Learned estimates of DFT results for materials that may not exist (not calculations)

trigonal Cd3Pb6Te2Se7 (P-31m) / ML-r2SCAN+rVV10 / predicted band gap: 0.64 eV
amorphous SiScON (22.8 at.% Si, 16.5 at.% Sc, 41.3 at.% O and 19.4 at.% N) / ML-r2SCAN with HSE06's shift (remark: a learned potential made the glass; this method failed a lab check) / predicted Tauc gap: 4.56 eV
tetragonal zinc germanium diarsenide (I-42d), silicon at the arsenic position, optimal growth conditions for forming the defect / ML-r2SCAN with HSE06 band edges (remark: further charges may be stable) / formation energy with Fermi level in mid gap: 0.75 eV
NiP3 contact on AlGaN2(000-1) / ML-r2SCAN with HSE06 band edges (remark: this method failed a lab check) / electron barrier: 1.60 eV